Values estimated by a neural network for known or invented materials (not simulated directly)

formula & symmetry & theory & ε$_2$ at 1.25 eV excluding the intraband (Drude) term \\
\hline
Ni$_4$Au$_3$Sn & Pmm2, #25 & ML-DFT-r2SCAN & 26.7 \\
Mg2Pt5Cu & I4/mmm & ML-DFT-r2SCAN & 29.3 \\
LaPt5As2 & Immm & ML-DFT-r2SCAN & 23.7 \\
Zr$_4$UNb$_3$Ni$_8$O$_{32}$ & P4mm, #99 & ML-r²SCAN+U & 4.13 \\